Predictions of a model fitted to DFT for materials that may not exist.

Crystal  Functional  Remark  Unrelaxed work of separation [J/m²]
interface between crystalline YZrN2 and a-ZrO2, with 4.5 interfacial O atoms per nm²  ML-DFT-r2SCAN  a learned potential made the glass  5.05
interface between Rh3Ta and a-Al2O3, with 7 interfacial O atoms per nm²  ML-DFT-r2SCAN  a learned potential made the glass  2.46
interface between PtSi and a-Al2O3, with 2 interfacial O atoms per nm²  ML-DFT-r2SCAN  a learned potential made the glass  2.29
interface between CaNi and a-ZrO2  ML-DFT-r2SCAN  a learned potential made the glass  2.80
interface between AgNi and a-SiO2  ML-DFT-r2SCAN  a learned potential made the glass  0.17
interface between crystalline Si3ScN4 and a-HfO2  ML-DFT-r2SCAN  a learned potential made the glass  2.82
interface between Pt3Re and a-Al2O3, with 4.5 interfacial O atoms per nm²  ML-DFT-r2SCAN  a learned potential made the glass  1.96
interface between crystalline Ti3YN4 and a-ZrO2  ML-DFT-r2SCAN  a learned potential made the glass  2.20
W3Os on amorphous HfSiO4 with 7 O/nm² between them  ML-DFT-r2SCAN  a learned potential made the glass  1.27
interface between Ru3V and a-HfSiO4  ML-DFT-r2SCAN  a learned potential made the glass  1.37
crystalline Zr3HfN4 on amorphous HfSiO4  ML-DFT-r2SCAN  a learned potential made the glass  1.30
interface between Os3Lu and a-HfSiO4  ML-DFT-r2SCAN  a learned potential made the glass  2.07
interface between V3Hf and a-Al2O3  ML-DFT-r2SCAN  a learned potential made the glass  3.53
interface between Mo3Nb and a-ZrO2  ML-DFT-r2SCAN  a learned potential made the glass  3.01
interface between crystalline Ni3Tc and a-ZrO2  ML-DFT-r2SCAN  a learned potential made the glass  1.92
Mg3Be on amorphous ZrO2  ML-DFT-r2SCAN  a learned potential made the glass  2.13
interface between MoRu and a-HfO2, with 7 interfacial O atoms per nm²  ML-DFT-r2SCAN  a learned potential made the glass  2.63
interface between largely disordered AuLa and a-ZrO2  ML-DFT-r2SCAN  a learned potential made the glass  3.79
interface between Ni3In and a-Al2O3  ML-DFT-r2SCAN  a learned potential made the glass  0.76
interface between MnRu and a-HfO2  ML-DFT-r2SCAN  a learned potential made the glass  2.15
crystalline Ir3Lu on amorphous HfO2  ML-DFT-r2SCAN  a learned potential made the glass  3.48
interface between Co3Sc and a-HfO2  ML-DFT-r2SCAN  a learned potential made the glass  3.36
interface between HfRh and a-HfSiO4  ML-DFT-r2SCAN  a learned potential made the glass  2.36
Co3Rh on amorphous HfO2  ML-DFT-r2SCAN  a learned potential made the glass  1.93